# Values estimated by a neural network (not first-principles results)

ML-DFT (r2SCAN) run on Ir3Cu on amorphous Al2O3 (remark: a learned potential made the glass) finished: work of separation W_sep without relaxation = 1.47 J/m^2
ML-DFT (r2SCAN) run on Ti3V–a-Al2O3 interface (remark: a learned potential made the glass) finished: work of separation W_sep without relaxation = 4.07 J/m^2
ML-DFT (r2SCAN) run on Ni3Co–a-HfO2 interface (remark: a learned potential made the glass) finished: work of separation W_sep without relaxation = 2.01 J/m^2
ML-DFT (r2SCAN) run on WSi on amorphous SiO2 (remark: a learned potential made the glass) finished: work of separation W_sep without relaxation = 0.49 J/m^2